LaCu<sub>2</sub>Bi<sub>2</sub> (Cmcm, No. 63) / ML-HSE06 with spin-orbit coupling / estimated E<sub>g</sub>: 0.00 eV
Hf<sub>3</sub>InC(221) (Pm-3m, No. 221) / ML-r2SCAN meta-GGA / workfunction: 3.77 eV
Ag<sub>2</sub>CdGeSe<sub>4</sub> (I-42m, No. 121) / ML-r2SCAN meta-GGA / ΔE<sub>f</sub>: -0.37 eV per atom
SnGe4S2O12 (C2/m) / ML-GW (G0W0 from r2SCAN) / estimated E<sub>g</sub>: 5.75 eV
glassy magnesium aluminum silicon oxide (Mg<sub>0.41</sub>Al<sub>0.29</sub>Si<sub>0.3</sub>O<sub>1.445</sub>) / ML-HSE06 hybrid DFT (remark: a learned potential made the glass) / estimated band gap E<sub>g</sub> including band-tail states: 5.21 eV
monolayer MoTe2 on NbC(100) / ML-r2SCAN+rVV10 with HSE06 band edges (remark: this method failed a lab check) / E<sub>c</sub> − E<sub>F</sub> at the interface: 0.25 eV
CsSn(P<sub>2</sub>O<sub>4</sub>)F(4-1-32) (R-3, No. 148), from the bulk band edges / ML-HSE06 hybrid DFT / valence band maximum below the vacuum level: 5.96 eV
TaIr on Ge(001) / ML-r2SCAN with HSE06 band edges (remark: this method failed a lab check) / E<sub>c</sub> − E<sub>F</sub> at the interface: 0.53 eV
Ni2Rh2Zn3 (C2/m) / ML-r2SCAN meta-GGA / plasma frequency: 3.97 eV
Ca<sub>3</sub>ScP<sub>3</sub> (Pnma, No. 62), V<sub>Ca</sub> defect, growth conditions most conducive to defect formation / ML-r2SCAN with HSE06 band edges (remark: further charges may be stable) / formation energy for E<sub>F</sub> in the middle of the band gap: 2.14 eV
Mn<sub>2</sub>CoAu (Pmmm, No. 47) / ML-r2SCAN meta-GGA / estimated E<sub>g</sub>: 0.00 eV
TiN(001) on MgWO4(010) (wolframite structure) / ML-r2SCAN+rVV10 with HSE06 band edges / E<sub>c</sub> − E<sub>F</sub> at the interface: 0.25 eV
Al<sub>13</sub>SbAs<sub>7</sub>P<sub>7</sub>(41-50) (R3, No. 146) / ML-r2SCAN meta-GGA / E<sub>surf</sub>: 0.86 J m-2
RaTeO<sub>3</sub> (Pnma, No. 62) / ML-r2SCAN meta-GGA / ΔE<sub>f</sub>: -2.04 eV per atom
glassy S-As-Ge (32 at.% As and 29 at.% Ge, balance S) / ML-r2SCAN+D3 (remark: a learned potential made the glass) / estimated electronic gap not counting tail states: 1.59 eV
glassy indium magnesium gallium oxide (In<sub>0.54</sub>Mg<sub>0.37</sub>Ga<sub>0.09</sub>O<sub>1.315</sub>) / ML-r2SCAN+rVV10 (remark: a learned potential made the glass) / density: 5.62 g cm⁻³